Estimated by a model fitted to DFT

[surrogate r2SCAN+rVV10] P63/mmc SrAgP(10-12) on Cmcm KCuO2(010): work of separation = 0.91 J/m²
[surrogate r2SCAN+rVV10] P21/c MoO2(010) on P63/mmc Os(10-11): work of separation = 2.76 J/m²
[surrogate r2SCAN+rVV10] cubic ScPt(111) covered by tetragonal CoSn2(100): work of separation = 2.6 J/m²
[surrogate r2SCAN+rVV10] half-Heusler DyNiSb(110) covered by cubic GaP(110): work of separation = 1.42 J/m²
[surrogate r2SCAN+rVV10] bcc Nb(111) covered by orthorhombic ScSi(010): work of separation = 3.04 J/m²
[surrogate r2SCAN+rVV10] Pm-3m NbIr3(110) on P42/mnm MgF2(100) (remark: this method failed a lab check: work of separation): work of separation = 0.82 J/m²
[surrogate r2SCAN+rVV10] rhombohedral ZnTiO3(10-14) covered by cubic SrMg(110) (remark: this method failed a lab check: work of separation): work of separation = 1.67 J/m²
[surrogate r2SCAN+rVV10] bcc Na(110) covered by trigonal Ti3O(10-10): work of separation = 1.04 J/m²